Machine-learning estimates

junction between strontium hafnate and potassium niobate, strained to BaTiO3 (001) by an ML model of a dielectric-dependent hybrid with spin–orbit coupling (remark: this method failed a lab check) -> hole barrier from the first layer into the second -0.42 eV